Task: estimate the ML-r²SCAN+rVV10 result for C2/c SrGeO3(10-1) on Pn-3m Cu2O(111) (remark: this method failed a lab check).
Answer: work of separation W_sep 1.03 J m-2

Q: What does ML-DD-r²SCANH with spin-orbit coupling give for monoclinic In1 S3 Y1 (P21/m, monoclinic)?
A: The predicted band gap is 3.57 eV.

Q: What does ML-r²SCAN give for the (0001) facet of rhombohedral phosphorus oxynitride (R32, rhombohedral)?
A: The VBM depth below vacuum is 8.38 eV.

Q: What does ML-r²SCAN with HSE06 band edges give for Sn_Ga in cubic Al3 As4 Ga1 (P-43m, cubic) (in the growth that favours it most) (remark: further charges may be stable)?
A: The formation energy with the Fermi level at midgap is 0.17 eV.

Task: estimate the ML-r²SCAN+rVV10 result for Zr3GeO8 (001) on Ta2Ni (110) (remark: this method failed a lab check).
Answer: work of separation W_sep 3.64 J m-2

Task: estimate the ML model of a dielectric-dependent hybrid+SOC result for the β-Al0.25In0.25Ga1.5O3–β-AlGaO3 heterointerface, (010) orientation, at the in-plane lattice constant of β-Ga2O3 (remark: this method failed a lab check).
Answer: CBO (β-AlGaO3 relative to β-Al0.25In0.25Ga1.5O3) 1.09 eV

Task: estimate the ML-HSE06 result for monoclinic Ca2 Mn3 O11 P1 Ta1 (P21/c, monoclinic).
Answer: predicted band gap 3.57 eV

Task: estimate the ML-r²SCAN result for ErS on β-Ga2O3(100).
Answer: specific interfacial energy -3.24 J m-2

Q: What does ML-r²SCAN+rVV10 give for trigonal Ni1 Te4 Ti1 (P-3m1, trigonal)?
A: The B_0 is 38.6 GPa.

Q: What does ML-r²SCAN give for the Ti(Cr) alloy at 600 K?
A: The free energy of solute segregation to grain boundaries is -0.19 eV.

Task: estimate the ML-r²SCAN result for tetragonal Eu2 Fe1 O4 (I4/mmm, tetragonal).
Answer: E_f -2.70 eV per atom

Task: estimate the ML-r²SCAN+rVV10 result for monoclinic Br9 Pd1 Rh1 Se6 Zn1 (P2, monoclinic).
Answer: conduction-band effective mass 2.05 m_e

Q: What does ML-HSE06+SOC give for the InxAl1−xAs (x = 0.25)–In0.875Ga0.125As0.875P0.125 heterointerface, (110) orientation, at the in-plane lattice constant of GaAs0.5P0.5 (remark: this method failed a lab check)?
A: The VBO (In0.25Al0.75As relative to In0.875Ga0.125As0.875P0.125) is -0.56 eV.

Q: What does ML-r²SCAN give for the (110) facet of cubic Au1 Cs1 Sn2 (Fd-3m, cubic)?
A: The surface energy is 0.33 J m-2.

Q: What does ML-r²SCAN+rVV10 give for ML GeS on an Al (111) electrode?
A: The ideal work of separation (unrelaxed) is 0.58 J m-2.

Q: What does ML-DD-RSH-CAM give for orthorhombic hafnium tungstate (Pma2, orthorhombic)?
A: The predicted band gap is 6.41 eV.

Task: estimate the ML-HSE06 result for tetragonal Cd1 Ge1 In1 K1 Se4 (I-4, tetragonal).
Answer: predicted band gap 1.54 eV

Task: estimate the ML-r²SCAN result for hexagonal Ni1 Ru2 Sn3 Zn3 (P-62m, hexagonal).
Answer: B_0 136 GPa

Task: estimate the ML-r²SCAN, from the Fermi surface result for hexagonal Ho2 Nb1 Te3 (P63/mmc, hexagonal).
Answer: mean free-carrier plasma frequency ω_pl 2.19 eV

Task: estimate the ML-r²SCAN with HSE06 band edges result for a Ni3Sn4/α-Ga2O3 (0001) Schottky junction (remark: this method failed a lab check).
Answer: n-type barrier height 1.45 eV

Q: What does ML-r²SCAN give for monoclinic Pt5 Rh1 (C2/m, monoclinic)?
A: The B_0 is 263 GPa.

Q: What does ML-r²SCAN with HSE06's shift give for non-crystalline Si16.7Te14.7Zr2O66.7 (remark: a learned potential made the glass; this method failed a lab check)?
A: The predicted optical band gap (Tauc) is 3.91 eV.

Q: What does ML-r²SCAN+rVV10 give for amorphous As46Ge32Hf12Sn10 oxide (remark: a learned potential made the glass)?
A: The formation energy E_f is -1.88 eV per atom.

Q: What does ML-r²SCAN+rVV10 give for RbNdO2 (0001) on LaOF (101), lattice match 3 (remark: this method failed a lab check)?
A: The work of separation W_sep is 0.19 J m-2.